Machine-learning estimates, not calculations

crystal, theory, W_sep [J/m^2]
VB(010)/Y3Ge5(001) interface, ML-predicted r2SCAN+rVV10, 4.8
P-3m1 CaCd2P2(0001) on P-3m1 Ac2O3(0001), ML-predicted r2SCAN+rVV10, 1.24